Estimates, from a fitted model

# ML-estimated electrical resistivity [μΩ·cm]; ML-estimated highest zone-centre phonon frequency [cm⁻¹]; ML-estimated atomic volume [Å³ per atom]; ML-estimated fusion temperature [K]
B2OPrRu2, 113, 851, 12.67, 1990
Ce0.15La0.85As, 333, 198, 28.4, 2070
Ru17S15, 138, 424, 14.89, 1622
Ca2Mg, 11.5, 216, 35.4, 969
In0.05La0.95, 131, 125, 36.9, 1117
CrLaNO, 702, 675, 14.13, 1947
Rh3Se4, 183, 268, 17.99, 1275
PPdSr (P-62m, #189), 46.1, 305, 21.8, 1479
Cr9Se8, 386, 246, 17.74, 1447
Fe3Ni17S19, 123, 364, 14.42, 1259
CNb2Si4, 70, 552, 13.77, 1951
NSr3, 27.0, 283, 36.8, 1038
Ge3Mg6Sm2 (P-62m, #189), 82, 280, 22.1, 1379
C2W3 (Fddd, #70), 55, 749, 11.49, 2917
Ag2OPt4, 33.5, 367, 14.80, 1373
InVPd2, 93, 196, 15.74, 1511
Cu0.15Sn7Ru2.85, 93, 241, 20.4, 1444
BaCo2Sb2, 81, 241, 22.9, 1384
Al2RhSi2, 51, 450, 15.17, 1402
CeCo0.6Fe0.4Ni4, 42.7, 298, 13.74, 1460
Bi0.05Sn0.95, 36.7, 137, 28.2, 499
HV2, 24.0, 1036, 9.75, 1601
YbNi3Sn, 71, 272, 15.04, 1434
Te3Ti (P21/m, #11), 148, 256, 26.5, 1212
Sb2Si, 60, 324, 25.1, 918
SbTa, 127, 212, 20.5, 2035
AlBHf3, 42.4, 650, 17.46, 2077
Ho2Tl, 114, 136, 27.0, 1638
GaSn2Tb2, 71, 204, 24.6, 1425
AsTe2Zr2, 107, 258, 25.2, 1787
Sr(FeGe)2, 199, 269, 18.60, 1382
B4Ce2Ru5 (Fmmm, #69), 88, 642, 13.52, 1933